ML-DFT-HSE06 gives the (310) surface of ZnS2O5 in Pbcn (from the bulk band edges) an E_vac − E_VBM of 8.0 eV.
ML-r2SCAN+rVV10 predicts that bilayer HgCdAsBr (remark: this method failed a lab check) has an ideal work of separation of 0.36 J/m2.
ML-DFT-r2SCAN gives BaSn2O3 in C2/c a shear modulus G of 19 GPa.
ML-DFT-r2SCAN gives Ca3MgIn in Cmcm a predicted bandgap of 0.0 eV.